Machine-learning estimates for materials that may not exist:

According to ML-r2SCAN on a learned potential's paths, O vacancy hopping in CoMn3O8 in #166 (ion charge: -2, path: the easiest) has a migration barrier of 2.15 eV. According to ML-HSE06 on a learned potential's paths, O migration by the vacancy mechanism in Cu7O3 in Cmce (charge: 2, path: the easiest) has a migration barrier of 0.56 eV. At the ML-r2SCAN on a learned potential's paths level, Rh vacancy hopping in Ba2RhPt3Ga4 in #115 (path: the easiest) shows a migration barrier of 2.13 eV. According to ML-r2SCAN on a learned potential's paths, O vacancy hopping in Ga3YO6 in #148 (ion charge: -2, path: the easiest) has a migration barrier of 0.76 eV. According to ML-HSE06 on a learned potential's paths, Ba hopping between interstitial positions in Ba4CeTi3O12 in #107 (ion charge: 2, path: the easiest) has a migration barrier of 0.01 eV. According to ML-r2SCAN+rVV10 on a learned potential's paths, Rb hopping between interstitial positions in Fr2RbI3 in #164 (ion charge: 1, path: the easiest) has a migration barrier of 0.25 eV. According to ML-HSE06 on a learned potential's paths, O vacancy hopping in BaTiO3 in #160 (ion charge: -2, path: the easiest) has a migration barrier of 0.53 eV. According to ML-r2SCAN on a learned potential's paths, O vacancy hopping in FeSc3O6 in #206 (ion charge: -2, path: the easiest) has a migration barrier of 0.89 eV.